Estimates for ideal, clean interfaces

Sr (10-10) (P6_3/mmc) on top of Mo2C (111) (Pbcn) was studied in ML-estimated r2SCAN+rVV10, where its work of separation equals 2.3 J m⁻².
Ce (001) on an Al-terminated Ta2AlC (0001) substrate was studied in ML-estimated r2SCAN+rVV10 (remark: this method has passed no lab check, and failed one on pairs that react), where its work of separation equals 2.7 J m⁻².
Within ML-estimated r2SCAN+rVV10, SrBi2Ta2O9 (100) (Cmc2_1) on top of CaZrO3 (010) (Pnma) is found to have a work of separation of 1.9 J m⁻².
Within ML-estimated r2SCAN+rVV10, P63/mmc Co(0001) on P-3m1 Nd2O3(0001) (remark: this method failed a lab check: work of separation) is found to have a work of separation of 1.4 J m⁻².
Fd-3m LaNi2(111) on I4/mcm V5Si3(101) was studied in ML-estimated r2SCAN+rVV10, where its work of separation equals 2.8 J m⁻².
Rb2CaH4 (001) (I4/mmm) on top of CdSe (110) (F-43m) was studied in ML-estimated r2SCAN+rVV10, where its work of separation equals 0.4 J m⁻².
Within ML-estimated r2SCAN+rVV10, TaGe2 (10-11) (P6_222) on top of TaN (11-20) (P-62m) is found to have a work of separation of 2.2 J m⁻².
V3B2 (100) (P4/mbm) on top of SrAs (10-10) (P-62m) was studied in ML-estimated r2SCAN+rVV10 (remark: this method failed a lab check: work of separation), where its work of separation equals 2.4 J m⁻².
Be (0001) (P6_3/mmc) on top of Ba2ZnN2 (101) (I4/mmm) was studied in ML-estimated r2SCAN+rVV10 (remark: this method failed a lab check: work of separation), where its work of separation equals 0.8 J m⁻².
Within ML-estimated r2SCAN+rVV10, Si2N2O (100) (Cmc2_1) on top of InGaN2 (010) (Pmc2_1) [wurtzite (10-10)] is found to have a work of separation of 2.6 J m⁻².
CuZn (110) on a RuO2 (100) substrate was studied in ML-estimated r2SCAN+rVV10 (remark: this method has passed no lab check, and failed one on pairs that react), where its work of separation equals 1.9 J m⁻².
Within ML-estimated r2SCAN+rVV10, P63/mmc Cr2AlC(10-10) on Fm-3m Cu(110) is found to have a work of separation of 2.3 J m⁻².
Pm-3m RuAl(110) on P42/nmc ZrO2(100) was studied in ML-estimated r2SCAN+rVV10 (remark: this method failed a lab check: work of separation), where its work of separation equals 1.6 J m⁻².
NdOBr (001) (P4/nmm) on top of NdScO3 (101) (Pnma) was studied in ML-estimated r2SCAN+rVV10, where its work of separation equals 0.6 J m⁻².
Within ML-estimated r2SCAN+rVV10, P2/c ScTaO4(110) on F-43m CdSe(110) is found to have a work of separation of 0.5 J m⁻².
Within ML-estimated r2SCAN+rVV10, NaYS2 (0001) (R-3m) on top of Si (100) (Fd-3m) is found to have a work of separation of 0.3 J m⁻².
Within ML-estimated r2SCAN+rVV10, LaZn (110) (Pm-3m) on top of YIr2 (110) (Fd-3m) is found to have a work of separation of 3.7 J m⁻².
SiGe (110) (F-43m) on top of ZnAl2O4 (110) (Fd-3m) was studied in ML-estimated r2SCAN+rVV10, where its work of separation equals 1.6 J m⁻².
Al3Sc(111) on C(0001) (graphite structure) was studied in ML-estimated r2SCAN+rVV10 (remark: this method failed its lab check), where its work of separation equals 0.3 J m⁻².
Within ML-estimated r2SCAN+rVV10, P-3m1 TiTe2(0001) on Fm-3m ScN(100) (remark: this method failed a lab check: work of separation) is found to have a work of separation of 0.7 J m⁻².
Within ML-estimated r2SCAN+rVV10, P4/nmm TaMoN(001) on R-3 CaSnF6(11-20) (remark: this method failed a lab check: work of separation) is found to have a work of separation of 1.2 J m⁻².
Within ML-estimated r2SCAN+rVV10, W(110) on Ti-ended Ti5Si3(10−11) (Mn5Si3 structure) (remark: this method has passed no lab check, and failed one on pairs that react) is found to have a work of separation of 4.2 J m⁻².
Within ML-estimated r2SCAN+rVV10, Pm-3m Sr3SnO(100) on P63/mmc LaSeF(0001) (remark: this method failed a lab check: work of separation) is found to have a work of separation of 1.1 J m⁻².
Within ML-estimated r2SCAN+rVV10, Fd-3m Pd13Te3(111) on P63/mmc AlTi4N3(0001) is found to have a work of separation of 4.3 J m⁻².
Pt2Si (100) (I4/mmm) on top of ScAl3 (100) (Pm-3m) was studied in ML-estimated r2SCAN+rVV10, where its work of separation equals 3.5 J m⁻².
Within ML-estimated r2SCAN+rVV10, SmRh (110) (Pm-3m) on top of YCu5 (10-10) (P6/mmm) is found to have a work of separation of 2.9 J m⁻².
Within ML-estimated r2SCAN+rVV10, Y2BiO2 (001) (I4/mmm) on top of Pd2B (010) (Pnnm) is found to have a work of separation of 2.7 J m⁻².
Within ML-estimated r2SCAN+rVV10, W2B (211) (I4/mcm) on top of LaCuOS (001) (P4/nmm) (remark: this method failed a lab check: work of separation) is found to have a work of separation of 2.7 J m⁻².
SrPd2 (100) (Fd-3m) on top of TiC (100) (Fm-3m) was studied in ML-estimated r2SCAN+rVV10, where its work of separation equals 2 J m⁻².
Within ML-estimated r2SCAN+rVV10, R32 Ni3S2(10-11) on I4mm BaSrTi2O6(110) [perovskite (100)] (remark: this method failed a lab check: work of separation) is found to have a work of separation of 1.2 J m⁻².
Within ML-estimated r2SCAN+rVV10, V (110) (Im-3m) on top of K (110) (Im-3m) is found to have a work of separation of 0.9 J m⁻².
P63/mmc TiSe(10-10) on P213 PtAl(100) was studied in ML-estimated r2SCAN+rVV10, where its work of separation equals 1.3 J m⁻².